Estimated by a model fitted to DFT

Calculations on Zr-site Lu paired with Zr-site P (LuZr–PZr) in monoclinic ZrO2 with ML-predicted HSE06 (remark: shallow levels aren't counted) yield a charge-state transition level (+/2+) referenced to the VBM of 0.24 eV.
With ML-HSE06, we obtain for In-site Li paired with an interstitial C atom (Li_In–C_i) in CuAu-type GaInAs2 (atomically ordered alloy) a binding energy (energy cost of separating the pair) for Li_In^2- + C_i^2+ ⇌ (Li_In–C_i)^0 of 2.12 eV.
With ML-estimated HSE06, we obtain for Ga-site C paired with a Ga vacancy (CGa–VGa) in zinc-blende GaP a binding energy (energy cost of separating the pair) for C_Ga^+ + V_Ga^0 ⇌ (C_Ga–V_Ga)^+ of 0.53 eV.
With ML-predicted HSE06, we obtain for Cd-site Cu paired with Cd-site Zn (CuCd–ZnCd) in zinc-blende CdTe [F-43m, no. 216] a binding energy (energy cost of separating the pair) for Cu_Cd^0 + Zn_Cd^0 ⇌ (Cu_Cd–Zn_Cd)^0 of 0.06 eV.
Calculations on Ga-site Zn paired with an interstitial Cu atom (Zn_Ga–Cu_i) in β-Ga2O3 with ML-HSE06 yield a binding energy (energy cost of separating the pair) for Fermi level at the host's own trapped hole's level of 0.16 eV.
Calculations on O on the Si site paired with an interstitial N atom (O_Si–N_i) in low quartz (SiO2) with surrogate HSE06 yield a binding energy (energy cost of separating the pair) for O_Si^+ + N_i^+ ⇌ (O_Si–N_i)^2+ of 1.66 eV.
With ML-estimated HSE06, we obtain for an interstitial Mn atom paired with an interstitial Mn atom (Mn_i–Mn_i) in diamond cubic Si [Fd-3m, no. 227] (remark: shallow levels aren't counted) a charge-state transition level (0/+) referenced to the VBM of 0.87 eV.
With surrogate HSE06, we obtain for a N vacancy paired with a Ga self-interstitial (V_N–Ga_i) in wurtzite GaN a binding energy (energy cost of separating the pair) for V_N^0 + Ga_i^+ ⇌ (V_N–Ga_i)^+ of 2.79 eV.
With estimated HSE06, we obtain for N-site S paired with an interstitial O atom (S_N–O_i) in β-Si3N4 (remark: shallow levels aren't counted) a charge-state transition level (-/+) referenced to the VBM of 1.75 eV.
Calculations on a substitutional B dopant paired with a substitutional Cl dopant (BGe–ClGe) in alpha-Ge with surrogate HSE06 yield a binding energy (energy cost of separating the pair) for B_Ge^- + Cl_Ge^3+ ⇌ (B_Ge–Cl_Ge)^2+ of 0.73 eV.
Calculations on N-vacancy-assisted migration of N-site Sc in rock-salt TiN with ML-predicted r2SCAN yield a migration barrier of 3.49 eV.
Calculations on Si-site Ge paired with an O vacancy (GeSi–VO) in zircon-type HfSiO4 with estimated HSE06 yield a binding energy (energy cost of separating the pair) for Ge_Si^0 + V_O^0 ⇌ (Ge_Si–V_O)^0 of 1.45 eV.